| Formula | Symmetry | Method | Surface energy [J/m²] |
|---|---|---|---|
| GaV8C4 (0001) | P-3m1 | ML-r2SCAN | 2.56 |